| compound | space group | method | optical absorption per unit volume of a small spherical particle in water between 700 and 1350 nm [μm²/μm³] |
|---|---|---|---|
| hexagonal Pt2ZnSr21Ba19 | #186 | ML-DFT-r2SCAN | 8.0 |
| La8MgGa21Cu7Ge | Cmmm | ML-DFT-r2SCAN | 4.3 |
| orthorhombic ZnNi3La2 | #25 | ML-DFT-r2SCAN | 4.8 |
| ZrScCN | C2/c | ML-DFT-r2SCAN | 6.4 |
| HoNb3In4Te6Rh2 | Cmm2 | ML-DFT-r2SCAN | 3.3 |
| HfTi3Ir4GeSb3 | R3m | ML-DFT-r2SCAN | 1.5 |
| BaIr4Ge6 | I-42m | ML-DFT-r2SCAN | 3.5 |
| hexagonal NiScAs | #189 | ML-DFT-r2SCAN | 4.4 |
| tetragonal Ga4Pd5Zr | #123 | ML-DFT-r2SCAN | 4.1 |
| tetragonal Sc16Zn8B16Ru35Pt5 | #99 | ML-DFT-r2SCAN | 5.3 |
| tetragonal Cu3Pd4Ta | #139 | ML-DFT-r2SCAN | 3.3 |
| Mo6Si2Te3Se | C2/m | ML-DFT-r2SCAN | 3.9 |
| hexagonal Ga3AlSr2 | #174 | ML-DFT-r2SCAN | 6.4 |
| orthorhombic Ag5PdBa6 | #65 | ML-DFT-r2SCAN | 16 |
| tetragonal ZrV3Ge3Pt7Au | #129 | ML-DFT-r2SCAN | 4.1 |
| triclinic CuPtRhCa3La3 | #1 | ML-DFT-r2SCAN | 6.3 |
| Ba8In2Al | Immm | ML-DFT-r2SCAN | 6.1 |
| trigonal Ni2ScSrGe2 | #164 | ML-DFT-r2SCAN | 7.7 |
| Ba2Pd4B3 | I-4m2 | ML-DFT-r2SCAN | 7.9 |
| tetragonal AlRh4La2Ge3 | #115 | ML-DFT-r2SCAN | 6.5 |
| orthorhombic CuNiNb | #38 | ML-DFT-r2SCAN | 4.0 |
| Ti7V32Sb | P1 | ML-DFT-r2SCAN | 4.0 |
| orthorhombic SnY2As | #63 | ML-DFT-r2SCAN | 6.8 |
| tetragonal BaCaZr4InP3Au | #123 | ML-DFT-r2SCAN | 7.2 |